At the ML-r²SCAN level, Au₆SnZn₂ in C2/m, #12 shows a heat of formation of -0.1 eV/atom.